Machine-learning estimates, not calculations

Q: What does ML-predicted HSE06 hybrid DFT give for a complex of interstitial chromium and interstitial iron (Cr_{i}–Fe_{i}) in cubic diamond (C) (remark: shallow levels aren't counted)?
A: The acceptor level (-1/0) below Ec is 0.42 eV.

Q: What does surrogate HSE06 hybrid DFT give for a vacancy of La next to interstitial Cl in rhombohedral LaAlO3 in R-3c?
A: The pair binding energy for Va_{La}′′ + Cl_{i}^{•} ⇌ (Va_{La}-Cl_{i})′ (isolated defects minus complex) is 2.77 eV.

Q: What does ML-predicted HSE06 hybrid DFT give for a complex of oxygen-site sulfur and interstitial potassium (S_{O}–K_{i}) in m-ZrO2?
A: The pair binding energy for S_{O}^{••••} + K_{i}^{•} ⇌ (S_{O}-K_{i})^{•••••} (isolated defects minus complex) is -0.35 eV.

Q: What does estimated HSE06 hybrid DFT give for a complex of germanium-site nickel and germanium-site antimony (Ni_{Ge}–Sb_{Ge}) in rutile GeO2?
A: The pair binding energy for Fermi energy at the valence band edge (isolated defects minus complex) is -0.02 eV.